Estimates for ideal, clean interfaces

Pm-3m VTc(111) on R-3m GeSb2Te4(0001) was studied in ML-r2SCAN+rVV10 (remark: this method failed a lab check: work of separation), where its work of separation equals 2.51 J/m².
the TaNi3 (010)/Pd16S7 (110) interface was studied in ML-r2SCAN+rVV10, where its work of separation equals 4.12 J/m².
Pnma Ir2Si(001) on Cmmm Ta5B6(010) was studied in ML-r2SCAN+rVV10, where its work of separation equals 5.3 J/m².
the V2C (110)/Fe (110) interface was studied in ML-r2SCAN+rVV10, where its work of separation equals 4.73 J/m².
Within ML-r2SCAN+rVV10, I-43d Y2C3(110) on R-3m Bi2Se3(0001) (remark: this method failed a lab check: work of separation) is found to have a work of separation of 2.08 J/m².
Within ML-r2SCAN+rVV10, the TiC (100)/AgGaS2 (110) interface (remark: this method failed a lab check: work of separation) is found to have a work of separation of 0.68 J/m².
CaCO3 (10−14) with a CuZn (110) overlayer was studied in ML-r2SCAN+rVV10 (remark: this method failed a lab check: a work of adhesion's change between two substrates), where its work of separation equals 0.57 J/m².
the Th (111)/Zr5Te6 (10-10) interface was studied in ML-r2SCAN+rVV10, where its work of separation equals 1.67 J/m².
the FeSn (10-10)/K2Se (111) interface was studied in ML-r2SCAN+rVV10 (remark: this method failed a lab check: work of separation), where its work of separation equals 0.58 J/m².
Within ML-r2SCAN+rVV10, the Ag (100)/Ru (0001) interface is found to have a work of separation of 2.92 J/m².
Within ML-r2SCAN+rVV10, the CuGaO2 (01-12)/Cu2ZnSiS4 (010) interface is found to have a work of separation of 0.69 J/m².
Ti-terminated Ti2SnC (0001) with a Sr (111) overlayer was studied in ML-r2SCAN+rVV10 (remark: this method has passed no lab check, and failed one on pairs that react), where its work of separation equals 1.76 J/m².